* Sr3SnBi3PbSe4 (P4/nmm, no. 129), neutral lead monovacancy (VPb), Pb-rich: ML-r2SCAN formation energy 0.9 eV
* CsLiMg2O3 (Ama2, no. 40), neutral oxygen monovacancy (VO), O-rich: ML-r2SCAN formation energy 6.4 eV
* Au3Pt3In2Sb (Imm2), neutral In vacancy, In-rich: ML-PBEsol formation energy 2.0 eV
* UYC2 (R-3m, no. 166), neutral carbon monovacancy (VC), C-rich: ML-r2SCAN formation energy 1.0 eV
* ZnCo3 (Pm-3m, no. 221), neutral zinc monovacancy (VZn), Zn-rich: ML-r2SCAN formation energy 1.7 eV
* Mg2RuAl3 (R-3m), neutral Al vacancy, Al-rich: ML-r2SCAN formation energy 1.8 eV
* nickel monoxide (Fm-3m, no. 225), neutral oxygen monovacancy (VO), O-rich: ML-r2SCAN formation energy 4.4 eV
* Mg2Zn4CdHgS8 (P1, no. 1), neutral sulfur monovacancy (VS), S-rich: ML-r2SCAN formation energy 2.5 eV
* Rb2CeTe3O12 (R-3m, no. 166), neutral tellurium monovacancy (VTe), Te-rich: ML-r2SCAN formation energy 9.4 eV
* Ca3Ga2O6 (I4/mmm, no. 139), neutral oxygen monovacancy (VO), O-rich: ML-r2SCAN formation energy 4.6 eV
* CrNi2Ga2 (Cmcm, no. 63), neutral nickel monovacancy (VNi), Ni-rich: ML-r2SCAN formation energy 0.8 eV
* Na3GaO3 (C2/m), neutral Ga vacancy, Ga-rich: ML-r²SCAN+rVV10 formation energy 7.9 eV